Calculated results with some random noise added

α-quartz silicon(IV) oxide (space group P3₂21), S–C complex (SO–CO) / approximate hybrid DFT (HSE06) (remark: C_O–S_O(-1) has rearranged away from the named sites) / (−/0) thermodynamic transition level above the valence band edge 5.27 eV
alpha-Al2O3 (space group R-3c), C on O's site next to Ti on Al's site / approximate hybrid DFT (HSE06) / binding energy for C(O)⁻ + Ti(Al)⁰ -> (C(O)-Ti(Al))⁻ (positive means attraction) 1.18 eV
hexagonal boron nitride, C–B complex (CN–BN) / approximate hybrid DFT (HSE06) / binding energy for B(N)⁰ + C(N)⁰ -> (B(N)-C(N))⁰ (positive means attraction) 1 eV
2H-MoS2 (space group P63/mmc), Ti on Mo's site next to interstitial H / approximate hybrid DFT (HSE06) / binding energy for Fermi level in the middle of the gap (positive means attraction) 0.87 eV
monoclinic hafnium(IV) oxide (space group P2₁/c), O–H complex (Oᵢ–Hᵢ) / approximate hybrid DFT (HSE06) / binding energy for Hᵢ⁺ + Oᵢ⁺ -> (Hᵢ-Oᵢ)²⁺ (positive means attraction) -0.65 eV
β-gallium sesquioxide, Zn–N complex (ZnGa–NO) / approximate hybrid DFT (HSE06) / binding energy for N(O)⁺ + Zn(Ga)⁻ -> (N(O)-Zn(Ga))⁰ (positive means attraction) 0.39 eV
Ge (germanium), S–In complex (SGe–InGe) / approximate hybrid DFT (HSE06) / binding energy for neutral defects (positive means attraction) 1.57 eV
monoclinic ordered Hf₀.₅Zr₀.₅O₂ (space group Pc), O–F complex (Oᵢ–F(O)), chemically ordered alloy / approximate hybrid DFT (HSE06) (remark: F_O–O_i(-1) has rearranged away from the named sites; the host may rearrange around F_O–O_i(-3)) / (3−/−) thermodynamic transition level below the conduction band edge 0.78 eV
monoclinic zirconium(IV) oxide (space group P2₁/c), Ti–Ca complex (TiZr–CaZr) / approximate hybrid DFT (HSE06) / (3−/2−) thermodynamic transition level above the valence band edge 3.77 eV
bixbyite scandium sesquioxide, Zn hopping between interstitial positions, q = 0 / approximate hybrid DFT (HSE06) / 3D migration energy barrier Em 0.91 eV
Si (elemental silicon), C–N complex (Cᵢ–N(Si)) / approximate hybrid DFT (HSE06) / binding energy for Fermi level at the valence band maximum (positive means attraction) 3.05 eV
GaAs (gallium monoarsenide), Zn–Cu complex (ZnGa–CuGa) / approximate hybrid DFT (HSE06) / binding energy for Cu(Ga)⁰ + Zn(Ga)⁻ + h⁺ -> (Cu(Ga)-Zn(Ga))⁰ (positive means attraction) 0.21 eV